# Predictions of a model fitted to DFT for known or invented materials (not first-principles results)

[ML-r²SCAN+U] TiSiO3(10-1) in C2/m, from the bulk band edges: ionization energy = 4.64 eV
[ML-r²SCAN+rVV10] double-layer CuAcP2S6 (remark: this method failed a lab check): work of separation = 0.260 J/m²
[ML-r²SCAN with HSE06 band edges] Y5Si3/β-Ga2O3(100) interface (remark: this method failed a lab check): electron barrier = 0.06 eV
[ML-DFT-r2SCAN] K3RbHf8N12 in I-4: bulk modulus = 117 GPa
[ML-r²SCAN+rVV10] glassy Hf-Zr-O-N (cation ratio Hf:Zr = 95:5, N/(N+O) = 0.47) (remark: a learned potential made the glass): Young's modulus = 166 GPa
[ML-DFT-r2SCAN] Sc in Im-3m, Hf as a dilute alloying solute: heat of solution from its element = 0.46 eV
[ML-DFT-r2SCAN] Zn3Al12Ge(101) in P4/mmm: adsorption energy of NH2 by r2SCAN = -0.72 eV
[ML-r²SCAN+rVV10] glassy Ge–Sb–S (24 at.% Ge, 26 at.% Sb and 50 at.% S) (remark: a learned potential made the glass): Young's modulus = 25.1 GPa
[ML-r²SCAN+rVV10] SrGa4O7(100) (C2/c) grown on Ru(10-10) (P6_3/mmc), coincidence cell 2 (remark: this method failed a lab check): work of separation = 2.51 J/m²
[ML-r²SCAN+rVV10] double-layer TiGeTe (remark: this method failed a lab check): work of separation = 0.462 J/m²
[ML-r²SCAN with HSE06 band edges] BeSiAsP in Cc, substitutional C impurity at the P site (remark: further charges may be stable): transition level above valence band (0/-1) = 0.05 eV
[ML-r²SCAN+rVV10] Dy2GeTe(0001) in R-3m: work function = 4.97 eV